Estimates, from a fitted model

ML-estimated lattice parameter [nm]
Ca3FeRh0.7Au0.3O6 (R-3c, no. 167) = 0.985
NiAgFeGe (F-43m, no. 216) = 0.6044
B0.8Fe0.2PH4NO4F (P2_13, no. 198) = 0.873
TbCoF6 (P4_2/m, no. 84) = 0.711
Ni2CrGe (Fm-3m, no. 225) = 0.5957
GaSe2 (I4/mcm, no. 140) = 0.740
GdMo6Sn6 (P6/mmm) = 0.665
La2GeH2 (P-3m1, no. 164) = 0.4358
Ca2MnTeS6 (Fm-3m, no. 225) = 0.987
Rb3Fe2F9 (P-62c, no. 190) = 0.6135
BaNi4As2 (R-3m, no. 166) = 0.631
P3TaTe4 (P-43m, no. 215) = 0.736
Sr2Co2SnSb2O2 (I4/mmm, no. 139) = 0.4199
Sr0.75Mg0.25CuSeF (P4/nmm, no. 129) = 0.4079
Co2MnSn0.09Sb0.91 (Fm-3m) = 0.6012
SrScSi4O10 (P4/ncc, no. 130) = 0.893
MgAg0.965Ni0.0043Pd0.0008Sb0.99 (I-4c2, no. 120) = 0.714
Sr4Nd2Cu2O9 (P-4n2) = 0.5105
Cr2Ge2O5 (P4_2/m, no. 84) = 0.811
DyBPt3 (Pm-3m) = 0.4073
RbCa3RuO6 (R-3c) = 0.884
LiSr2H3O (I4/mmm) = 0.4079
LaCd2Ir4 (I4/mmm) = 0.748
Zn3Ni20Al6 (Fm-3m, no. 225) = 0.5474
Na2VO2F (Fm-3m, no. 225) = 0.4294
SmTe2Tl (R-3m) = 0.4471
Sr4OF6 (P6_3mc, no. 186) = 0.783
In1.96Ni3.1Se1.13Te0.05S0.72 (R-3m, no. 166) = 0.5588
YbAl3Ni2 (P6/mmm, no. 191) = 0.726
Hf0.19Zr0.81C0.96 (Fm-3m) = 0.5147
Ba3Tl2P6H6O18 (R-3) = 0.892
skutterudite Sb3Ru = 0.923